Machine-learning estimates, not calculations

With ML-predicted HSE06, we obtain for Na at an interstitial site and a single C atom replacing P side by side in zinc-blende GaP a E_B (neutral) of 2.68 eV.